Estimated by a model fitted to DFT

I4/mmm NbGa3(101) on Fd-3m C(110)
functional: surrogate r2SCAN+rVV10
remark: this method failed a lab check: work of separation
ideal work of separation: 4.05 J m⁻²

Fm-3m Cu(111) on Pm-3m LaCd(100)
functional: surrogate r2SCAN+rVV10
ideal work of separation: 2.55 J m⁻²

orthorhombic Pt2Ge3 (100) grown on tetragonal PdHg (110)
functional: surrogate r2SCAN+rVV10
ideal work of separation: 2.14 J m⁻²

I41/amd TbAsO4(100) on Cmcm CaSO4(001)
functional: surrogate r2SCAN+rVV10
ideal work of separation: 0.91 J m⁻²